Values estimated by a neural network for materials that may not exist.

melt-quenched amorphous Al18.1Ta13Si3.1O65.8 by an ML model of a learned potential => mass density 4.86 g/cm³
melt-quenched amorphous Y14.5Si12.9Mg8.6Al3.1O60.9 by an ML model of a learned potential => mass density 3.75 g/cm³